Estimates, from a fitted model

Columns: ML-estimated rigidity modulus [gigapascals]; ML-estimated room-temperature thermal conductivity [W/mK]; ML-estimated enthalpy of formation ΔH_f [eV/atom]; ML-estimated polycrystalline bulk modulus [GPa]
Mg3Sb1.4925Ge0.4975Te0.0095Se0.0005 = 18.5, 1.46, -0.46, 43.5
Cd2N = 32.3, 8.9, 0.27, 90
ZrMoMn = 59, 13.4, -0.16, 169
NiCo₄ = 83, 119, -0.02, 185
NdB₃.₈O₀.₂ = 131, 23.8, -0.68, 176
Cu₃W = 69, 26.8, 0.19, 185
chromium diarsenide (CrAs₂) = 83, 6.4, -0.22, 121
Ba3Mn2Ni2O5Se2 (I4/mmm) = 40.6, 1.73, -2.02, 73
Mg₁.₅₆Sr₀.₄₄Si₀.₄₄Sn₀.₅₅Bi₀.₀₁ = 36.7, 2.22, -0.39, 45.7
Al(PdB)2 = 73, 27.7, -0.41, 188
MgH₁.₉₃F₀.₀₇ = 33.9, 8.3, -0.34, 54
Nb₃.₇₆Ge₀.₂₄ = 42.6, 16.4, -0.09, 184
Li₂Pt₂TiMg (F4̄3m) = 40.2, 15.5, -0.67, 99
Ru0.3Rh0.7 (P63/mmc) = 160, 105, 0.00, 281
Mg₃As₁.₄₉₂₅Pb₀.₁₉₉N₀.₂₉₈₅Te₀.₀₁ = 32.9, 1.81, -0.69, 62
Co3P = 74, 3.55, -0.40, 196